Learned estimates of DFT results (not first-principles results)

| Compound | Space group | Theory | Remark | Result |
|---|---|---|---|---|
| tetragonal FeGa2Sn2 | #141 | ML-r²SCAN | - | bulk modulus B 66 GPa |
| TlCoRhS4 | P-3m1 | ML-r²SCAN | - | G-modulus 20.5 GPa |
| orthorhombic AsBaGa | #62 | ML-r2SCAN+rVV10 | - | G-modulus 25.3 GPa |
| film of tetragonal Co2B(110) on rhombohedral Bi2Te3(0001) | - | ML-r2SCAN+rVV10 with HSE06 band edges | this method failed a lab check | electron Schottky barrier -0.61 eV |
| RbNaMo2O4 | R3m | ML-r2SCAN+U | - | bulk modulus B 110 GPa |
| orthorhombic CoMoPt2 | #63 | ML-r²SCAN | - | E_f -0.21 eV/atom |
| bilayer ZrTeS | - | ML-r2SCAN+rVV10 | this method failed a lab check | separation work 0.283 J m⁻² |
| tetragonal Ga3Nb5(310) slab | #140 | ML-r²SCAN | - | work function Φ 4.13 eV |